ML estimates for known or invented materials (not calculations)

When YCoGa$_4$ (space group Cmcm) is calculated with ML-r²SCAN, the unscreened plasma frequency is 4.34 eV.
We ran ML-r²SCAN on Sc$_6$Mg$_5$Zn (space group Cmmm) and found that its unscreened plasma frequency is 3.21 eV.
We ran ML-r²SCAN on LaY$_4$Al$_5$ (space group P4/mmm) and found that its unscreened plasma frequency is 3.22 eV.
We ran ML-r²SCAN on La$_2$YGa$_6$As$_6$P$_3$ (space group P3m1) and found that its unscreened plasma frequency is 0.94 eV.
We ran ML-r²SCAN+rVV10 on Ni$_2$ZnBi$_4$ (space group Cmcm) and found that its unscreened plasma frequency is 3.85 eV.
When Ca$_2$Zn$_3$Al (space group Cm) is calculated with ML-r²SCAN, the unscreened plasma frequency is 4.13 eV.
We ran ML-r²SCAN on Co$_2$NiGe$_6$Ir$_2$ (space group I4/mmm) and found that its unscreened plasma frequency is 3.93 eV.
We ran ML-r²SCAN on Co$_4$Si$_7$Ni$_{16}$B$_2$ (space group I-4m2) and found that its unscreened plasma frequency is 2.36 eV.
When La2CuNi3Sn4 (space group R3m) is calculated with ML-r²SCAN, the unscreened plasma frequency is 4.39 eV.
We ran ML-r²SCAN on V$_3$Ta$_3$Bi$_2$ (space group Pmm2) and found that its unscreened plasma frequency is 1.72 eV.
We ran ML-r²SCAN on La$_{11}$Co$_4$In$_9$ (space group P2/m) and found that its unscreened plasma frequency is 2.03 eV.
When MgNi$_4$Sc (space group F-43m) is calculated with ML-r²SCAN, the unscreened plasma frequency is 3.93 eV.
We ran ML-r²SCAN, from the Fermi surface on Ca$_4$MgPd$_3$ (space group I4/mcm) and found that its mean intraband plasma frequency is 3.20 eV.
When Mg$_7$Ag$_2$ (space group C2/m) is calculated with ML-r²SCAN, the unscreened plasma frequency is 6.46 eV.
We ran ML-r²SCAN on La5PtAu2 (space group Pbam) and found that its unscreened plasma frequency is 2.27 eV.
We ran ML-r²SCAN on Sr2Ga3Al (space group Imm2) and found that its unscreened plasma frequency is 3.55 eV.
We ran ML-r²SCAN on Ca$_6$Al$_4$Ga$_3$Ag$_4$ (space group I4/mmm) and found that its unscreened plasma frequency is 2.90 eV.
We ran ML-r²SCAN on ZrIr$_3$B$_2$ (space group R-3m) and found that its unscreened plasma frequency is 4.71 eV.
When ScNi2Sb (space group P4mm) is calculated with ML-r²SCAN, the unscreened plasma frequency is 3.62 eV.
We ran ML-r²SCAN on Rh5Pt7 (space group C2/m) and found that its unscreened plasma frequency is 6.42 eV.
When LuPt$_2$ (space group P6$_3$/mmc) is calculated with ML-r²SCAN, the unscreened plasma frequency is 3.51 eV.
We ran ML-r²SCAN on Sc$_{25}$In$_4$Ga$_{10}$Sn$_6$ (space group R-3m) and found that its unscreened plasma frequency is 1.32 eV.
We ran ML-r²SCAN on Ta$_{13}$V$_4$Ga$_2$Ni$_2$ (space group P4$_2$/mnm) and found that its unscreened plasma frequency is 1.96 eV.
We ran ML-r²SCAN on Mn$_2$AlO$_6$ (space group Pbcn) and found that its unscreened plasma frequency is 1.14 eV.